Task: estimate the ML-r²SCAN+rVV10 result for K2SiSe2 [Immm] (at 300 K).
Answer: phonon thermal conductivity κ$_{ph}$ in grains of size 100 nm 1.19 W/mK

Q: What does ML-r²SCAN+U give for Zn$_3$NiTa$_2$O$_9$ [P$\bar{3}$m1, no. 164] (calculated at 300 K)?
A: The heat-capacity-weighted anharmonic phonon linewidth as a percentage of frequency is 4.44.